These calculated values have been blurred a little, so none is exact

## monoclinic HfO2, 1NN complex of the W_Hf substitutional defect with the La_Hf substitutional defect
approximate HSE06 results
remark: some electrons of La_Hf–W_Hf(-4) may be the host's own
location of ε(-2/-4) above the valence band edge: 5.19 eV

## 2H-AlN, C on N's site next to Ti on Al's site
approximate HSE06 results
binding energy (positive if they attract) (C_N(-1) + Ti_Al(+1) → C_N–Ti_Al(0)): 1.3 eV

## HfZrO4 (space group Pc), Ta substituting for Hf adjacent to one C atom in place of a host O atom, an ordered alloy
approximate HSE06 results
binding energy (attraction positive) for C_O(+2) + Ta_Hf(+1) → C_O–Ta_Hf(+3): 0.59 eV

## diamond cubic Si (space group Fd-3m), interstitial H next to interstitial N
approximate HSE06 results
binding energy (positive if they attract) (H_i(+1) + N_i(-1) → H_i–N_i(0)): 2.28 eV